Machine-learning estimates for materials that may not exist:

Calculations on Y5Zr3N8 [R-3m] with ML-r²SCAN yield a ΔEf of -1.98 eV per atom.
Calculations on Zr2VFe4As4 [C2/m] with ML-r²SCAN yield a ΔEf of -0.54 eV per atom.
Calculations on U2Mn3FeSi8 [P4/mnc] with ML-r²SCAN yield a ΔEf of -0.36 eV per atom.
With ML-rev-vdW-DF2, we obtain for Cu2HgGeS4 [P31m] a ΔEf of -0.26 eV per atom.